{"compound": "Na(110)/Co-ended CoSi(111) (FeSi type) interface", "method": "ML-r2SCAN+rVV10", "remark": "this method failed a lab check", "work of separation [J/m²]": 1.56}
{"compound": "amorphous (SiO2)0.675(Sc2O3)0.205(TiO2)0.12", "method": "ML-DFT (r2SCAN)", "remark": "a learned potential made the glass", "estimated gap with tail states [eV]": 3.43}
{"compound": "Be2Se3Zn", "space_group": "Cmm2", "method": "ML-r2SCANh", "estimated band gap [eV]": 3.88}
{"compound": "Gd5Si3 on GaSb(001)", "method": "ML-r2SCAN with HSE06 band edges", "remark": "this method failed a lab check; 4f levels left out", "electron barrier [eV]": 0.17}
{"compound": "Re(0001)/YOF(0001) (rhombohedral oxyfluoride type) interface", "method": "ML-r2SCAN+rVV10 with HSE06 band edges", "electron barrier [eV]": 2.97}
{"compound": "cubic NdPt2(100) contact to monoclinic Ba2ZnO3(001)", "method": "ML-r2SCAN+rVV10 with HSE06 band edges", "remark": "this method failed a lab check; 4f levels left out", "electron barrier [eV]": 0.99}
{"compound": "monolayer PdSe2 in contact with Ru(0001)", "method": "ML-r2SCAN+rVV10 with HSE06 band edges", "remark": "this method failed a lab check", "electron barrier [eV]": 1.07}
{"compound": "(01-13) ClGaS surface", "space_group": "P3m1", "method": "ML-r2SCAN+rVV10", "ionization energy [eV]": 7.19}
{"compound": "Sc2InS", "space_group": "R-3m", "system": "(01-18) surface", "method": "ML-DFT (r2SCAN)", "work function [eV]": 3.38}
{"compound": "Ca3MgTe8Y3", "space_group": "Pmmm", "method": "ML-r2SCAN+rVV10", "shear modulus [GPa]": 28.6}
{"compound": "amorphous Ge30Sb10S60", "method": "ML-r2SCAN with HSE06's shift", "remark": "a learned potential made the glass; this method failed a lab check", "estimated Tauc gap [eV]": 1.84}
{"compound": "YGaO3", "space_group": "P63/mmc", "method": "ML-B3LYP", "remark": "without LO-TO splitting", "highest zone-center phonon frequency [cm-1]": 731}
{"compound": "CScSeY", "space_group": "P63mc", "method": "ML-r2SCAN, quasi-harmonic to first order", "mean linear thermal expansion at 300 K by r2SCAN [10⁻⁶/K]": 9.5}
{"compound": "(110) MgS6Ti3 surface", "space_group": "I41/amd", "method": "ML-RPBE", "adsorption energy of H by RPBE [eV]": 0.37}
{"compound": "GeS2", "space_group": "P63mc", "method": "ML-r2SCAN+rVV10", "estimated band gap [eV]": 0.72}
{"compound": "amorphous Al48Hf29Zn23 oxide", "method": "ML-r2SCAN with HSE06's shift", "remark": "a learned potential made the glass; this method failed a lab check", "estimated Tauc gap [eV]": 5.05}
{"compound": "amorphous Ge8Si54Se38", "method": "ML-DFT (r2SCAN)", "remark": "a learned potential made the glass", "static dielectric constant": 10.3}
{"compound": "Hg0.1875Zn0.8125S0.25Se0.75/ZnSe heterostructure, strained to InP (001)", "method": "ML-HSE06+SOC", "remark": "this method failed a lab check", "hole barrier from the first layer into the second [eV]": 0.00}
{"compound": "BiK12Nb3O16", "space_group": "R3m", "method": "ML-DFT (r2SCAN)", "hole mass [m_e]": 25.2}
{"compound": "amorphous SiO2/HfO2 with an oxide layer of 50% In and 50% Mg", "method": "ML-DFT (r2SCAN)", "remark": "a learned potential made the glass; this method failed a lab check; the HfO2 is largely crystalline", "threshold shift [V]": -0.270}
{"compound": "As2CaS6Si", "space_group": "P21/c", "method": "ML-r2SCAN+rVV10", "mean lattice thermal conductivity with one isotope of each element at 300 K by the Boltzmann equation in r2SCAN [W/(m K)]": 1.20}
{"compound": "Cl8CrLi6", "space_group": "I4/mmm", "method": "ML-r2SCAN+U+rVV10", "hole mass [m_e]": 4.1}
{"compound": "(301) Bi2Os2Ti3 surface", "space_group": "I4/mmm", "method": "ML-DFT (r2SCAN)", "work function [eV]": 4.29}
{"compound": "amorphous Ge12Te72Se16 (at.%)", "method": "ML-r2SCAN+rVV10", "remark": "a learned potential made the glass", "density [g/cm³]": 5.35}